Estimates for ideal, clean interfaces

| Formula | Method | Remark | Work of separation [J/m²] |
|---|---|---|---|
| film of CaF2(110) on BiI3(01-12) | ML-predicted r2SCAN+rVV10 | - | 0.31 |
| film of MoC(10-10) on ZnAl2Se4(001) | ML-predicted r2SCAN+rVV10 | this method failed a lab check: work of separation | 0.96 |
| Cmcm Pd3S(110) on Fm-3m Au(110) | ML-predicted r2SCAN+rVV10 | - | 2.44 |
| film of WC(10-11) on YMg(110) | ML-predicted r2SCAN+rVV10 | - | 3.15 |
| film of Sr2Ta2O7(010) on Cu3TaTe4(100) | ML-predicted r2SCAN+rVV10 | - | 0.54 |
| film of TiAl(110) on Cu3Ge(100) | ML-predicted r2SCAN+rVV10 | - | 2.83 |
| P63/mmc NiAs(10-10) on P42/mnm V8N(110) | ML-predicted r2SCAN+rVV10 | - | 4.03 |
| film of Zr2Ni(110) on PrBr3(11-20) | ML-predicted r2SCAN+rVV10 | this method failed a lab check: work of separation | 1.12 |
| film of YMg(100) on HfTe2(0001) | ML-predicted r2SCAN+rVV10 | - | 1.62 |
| film of Y2C(0001) on Cr3C2(101) | ML-predicted r2SCAN+rVV10 | - | 3.47 |
| Pm-3m RbCaF3(100) on I4/mmm SrO2(001) | ML-predicted r2SCAN+rVV10 | - | 0.45 |
| film of Co2Si(100) on SrO(100) | ML-predicted r2SCAN+rVV10 | this method failed a lab check: work of separation | 1.93 |